These calculated values have been blurred a little, so none is exact

The F_O-N_O complex in α-Al2O3 (R-3c) was studied in approximate HSE06 (remark: F_O–N_O(+4) may not be converged; the host may rearrange around F_O–N_O(+4)), where its +4/+3 thermodynamic level (from VBM) equals 0.35 eV.

Within approximate HSE06, F at a site normally held by C immediately neighbouring interstitial F in 4H-SiC is found to have a binding energy in the neutral charge state of 4.7 eV.

Within approximate HSE06, beryllium on the gallium site in wurtzite GaN is found to have a transition level above valence band (0/-1) of 0.74 eV.

Within approximate HSE06, a nearest-neighbor pair of a tin atom occupying a gallium site and nitrogen on the arsenic site in zinc-blende GaAs is found to have a complex binding energy for total charge 0 of 0.54 eV.